Machine-learning estimates, not calculations

tetragonal TiAl$_{3}$(101)/tetragonal Nb$_{3}$Si$_{2}$(100) was studied in ML-r2SCAN+rVV10, where its interfacial work of separation equals 3.84 J/m2. Within ML-r2SCAN+rVV10, I4/mmm CaO2(001) on Fmmm Cs2P3(001) is found to have an interfacial work of separation of 0.34 J/m2. Within ML-r2SCAN+rVV10, PbFCl-type BaHBr(001)/orthorhombic AgCu$_{2}$PS$_{4}$(110) is found to have an interfacial work of separation of 0.22 J/m2. bcc Ta(110)/cubic CaO(100) was studied in ML-r2SCAN+rVV10 (remark: this method failed a lab check: work of separation), where its interfacial work of separation equals 1.34 J/m2. fcc Co(100)/orthorhombic PbBr$_{2}$(101) was studied in ML-r2SCAN+rVV10 (remark: this method failed a lab check: work of separation), where its interfacial work of separation equals 0.99 J/m2. Fd-3m YIr2(100) on Fd-3m LaNi2(100) was studied in ML-r2SCAN+rVV10, where its interfacial work of separation equals 4.33 J/m2. monoclinic Ni$_{3}$Sn$_{4}$(100)/C15 YNi$_{2}$(100) was studied in ML-r2SCAN+rVV10, where its interfacial work of separation equals 3.13 J/m2. cubic Rb$_{2}$Se(110)/orthorhombic SrHfO$_{3}$(001) was studied in ML-r2SCAN+rVV10, where its interfacial work of separation equals 0.85 J/m2. Within ML-r2SCAN+rVV10, La(001) on TaN(001) (rock salt structure) (remark: this method has passed no lab check, and failed one on pairs that react) is found to have an interfacial work of separation of 1.99 J/m2. A15 Cr$_{3}$Si(100)/cubic YMg(111) was studied in ML-r2SCAN+rVV10, where its interfacial work of separation equals 2.88 J/m2. cubic InP(111)A/trigonal CaMg$_{2}$As$_{2}$(0001) was studied in ML-r2SCAN+rVV10, where its interfacial work of separation equals 0.97 J/m2. Within ML-r2SCAN+rVV10, TiSi$_{2}$(010) (Cmcm)/cubic SiGe(110) (remark: this method failed a lab check: work of separation) is found to have an interfacial work of separation of 2.47 J/m2. P4/nmm HfSiS(001) on I41/a SrMoO4(001) was studied in ML-r2SCAN+rVV10 (remark: this method failed a lab check: work of separation), where its interfacial work of separation equals 0.36 J/m2. Within ML-r2SCAN+rVV10, cubic TiIr$_{3}$(100)/orthorhombic Sr$_{2}$In$_{2}$O$_{5}$(100) (remark: this method failed a lab check: work of separation) is found to have an interfacial work of separation of 2.97 J/m2. Within ML-r2SCAN+rVV10, cubic Ar(110)/half-Heusler TmNiSb(110) is found to have an interfacial work of separation of 0.24 J/m2. P-6m2 NbN(10-11) on P-3m1 Ag2F(01-11) was studied in ML-r2SCAN+rVV10, where its interfacial work of separation equals 2.95 J/m2.